Output of a DFT surrogate for possibly hypothetical materials (not first-principles results)

PtBi2IrO8 (Cmmm); ML-r2SCAN meta-GGA; cohesive energy 4.18 eV/atom